According to ML-r2SCAN, Ra2MgPoTe2O11 [Fm-3m, No. 225] has an ε(0) of 20.9.